{"formula": "Y3AlZn8Cu20", "sg": "Fddd, #70", "xc": "ML-DFT-r2SCAN", "plasma frequency [eV]": 4.49}
{"formula": "SrYAg2Sn2", "sg": "P4_2mc, #105", "xc": "ML-DFT-r2SCAN", "plasma frequency [eV]": 3.19}